These calculated values have been blurred a little, so none is exact.

Here the complex binding energy for Zr_Al⁻ + Zr_Al⁰ → (Zr_Al–Zr_Al)⁻ (> 0 is attractive) for a pair made of zirconium at the aluminum position and zirconium at the aluminum position (Zr_Al–Zr_Al) in sapphire (Al₂O₃) is given by approximate HSE as 2.2 eV.
The value we adopt for the approximate HSE complex binding energy for N_O⁺ + V_Sc⁰ → (N_O–V_Sc)⁺ (> 0 is attractive) of a pair made of a scandium-site vacancy and nitrogen at the oxygen position (V_Sc–N_O) in cubic Sc₂O₃ is 5.2 eV.
Our approximate HSE estimate of the complex binding energy for Fermi energy at the conduction band edge (> 0 is attractive) for Cl on O's site next to Mg on Zr's site in monoclinic ZrO2 (P21/c) is about 1.47 eV.
The approximate HSE functional places the complex binding energy for Ag_Zn⁰ + V_Zn²⁻ → (Ag_Zn–V_Zn)²⁻ (> 0 is attractive) for a pair made of a zinc-site vacancy and silver at the zinc position (V_Zn–Ag_Zn) in zincite (ZnO) at 0.94 eV.
Approximate PBE0 puts the complex binding energy for C_O⁶⁺ + Zr_Al⁺ → (C_O–Zr_Al)⁷⁺ (> 0 is attractive) for a pair made of zirconium at the aluminum position and carbon at the oxygen position (Zr_Al–C_O) in alpha-Al₂O₃ (remark: C_O–Zr_Al(+7) has rearranged away from the named sites; C_O–Zr_Al(+7) may not be converged; the host may rearrange around C_O–Zr_Al(+7); C_O(+6) may not be converged) at -3.00 eV.
Next is a pair made of hafnium at the zirconium position and carbon at the oxygen position (Hf_Zr–C_O) in monoclinic ZrO₂, where approximate PBE0 puts the complex binding energy for C_O⁺ + Hf_Zr⁰ → (C_O–Hf_Zr)⁺ (> 0 is attractive) at -0.42 eV.
Density functional theory with approximate r²SCAN puts the complex binding energy for La_Zr⁺ + Nb_Zr⁺ → (La_Zr–Nb_Zr)²⁺ (> 0 is attractive) for a pair made of niobium at the zirconium position and lanthanum at the zirconium position (Nb_Zr–La_Zr) in monoclinic ZrO₂ (P2₁/c) (remark: the host may rearrange around La_Zr–Nb_Zr(+2); the host may rearrange around La_Zr(+1)) at -0.10 eV.
Note on a pair made of a hydrogen interstitial defect and oxygen at the nitrogen position (Hᵢ–O_N) in beta-Si₃N₄ (remark: the host may rearrange around O_N–H_i(0)): complex binding energy for O_N⁺ + Hᵢ⁻ → (O_N–Hᵢ)⁰ (> 0 is attractive) with approximate PBE0 is about 2.21 eV.
Method: approximate HSE; property: complex binding energy for C_O⁶⁺ + Zn_Al⁻ → (C_O–Zn_Al)⁵⁺ (> 0 is attractive); structure: a pair made of zinc at the aluminum position and carbon at the oxygen position (Zn_Al–C_O) in sapphire (Al₂O₃) (remark: C_O–Zn_Al(+5) may not be converged; the host may rearrange around C_O–Zn_Al(+5); C_O(+6) may not be converged); value: about 3.70 eV.
The complex binding energy for B_Al⁰ + Ge_Al⁻ → (B_Al–Ge_Al)⁻ (> 0 is attractive) obtained with approximate PBE0 for a pair made of germanium at the aluminum position and boron at the aluminum position (Ge_Al–B_Al) in wurtzite AlN is 0.75 eV.
